Fe$_5$O$_4$S (space group P6$_3$/mmc, #194)
functional: ML-r2SCAN
max. atomic moment: 3.4 μ_B

Nb$_2$Rh$_2$AlSb (space group I$\bar{4}$2d, #122)
functional: ML-r2SCAN
estimated band-gap deformation potential dE_g/d ln V: 0.6 eV

LiBa$_2$SiO$_4$F (space group P2$_1$/m, #11)
functional: ML-HSE06
sub-bandgap reflectance: 0.07

SrCr$_4$F$_{12}$ (space group P4/mmm, #123)
functional: ML-r2SCAN
E(lowest non-FM order) − E(FM): -1 meV per magnetic atom

GeTiO$_4$ (space group P1, #1)
functional: ML-r2SCAN
m*$_{DOS}$,h: 6 m0

RuOs$_2$IrB$_6$ (space group Cm, #8)
functional: ML-r2SCAN
550 nm reflectance: 44 %

LiNaPb$_2$Cl$_6$ (space group R3, #146)
functional: ML-r2SCAN+rVV10
basal-plane hole effective mass: 2.6 m0

ZrNbGa$_2$ (space group Pnma, #62)
functional: ML-r2SCAN
ρλ product along the best axis: 16 ×10⁻¹⁶ Ω m²

MgHfPd$_2$ (space group Fm$\bar{3}$m, #225)
functional: ML-r2SCAN
magnetization M: 0.00 Bohr magnetons per atom

Ba$_2$PtBiN (space group P4/mmm, #123)
functional: ML-r2SCAN+rVV10
dielectric loss factor ε″ at 633 nm wavelength: 6

Li(NH$_3$)I (space group Imm2, #44)
functional: ML-r2SCAN + spin-orbit coupling
energy separation of the spin-split conduction bands: 0 meV

NaCaBO$_3$ (space group C2/c, #15)
functional: ML-DD-r2SCANH
bandgap difference (lowest direct − fundamental, DD-r2SCANH): 0.02 eV